1. NaInSi2O6 pyroxene: ML-DFT (r2SCAN) maximum phonon frequency 1152 cm-1
2. AgAu5Si (P4/mmm): ML-DFT (r2SCAN) hyperbolic window width 0.000 eV
3. CaCo10Ga2 (Fmmm): ML-DFT (r2SCAN) absorptive part of the interband relative permittivity at 1 eV 46.4
4. Zn(0001) on SiO2(101) (α-cristobalite structure): ML-r2SCAN+rVV10 (remark: this method failed a lab check) Young contact angle θY 126 deg
5. HoGeSb (P21/c): ML-DFT (r2SCAN) bulk resistivity × electron mean free path 51.5 ×10⁻¹⁶ Ω m²
6. CsMnBiCl4 (P21/m): ML-r2SCAN+U+rVV10 shifted to the HSE06 gap refractive index extrapolated to infinite wavelength 1.95
7. CuInHfSe3 (P21/m): ML-r2SCAN shifted to the HSE06 gap α at 589 nm (direct transitions only) 6.6 per μm
8. LiLa(CN2)2 (P21/m): ML-r2SCAN+rVV10 energy separation between the two highest valence bands 0.152 eV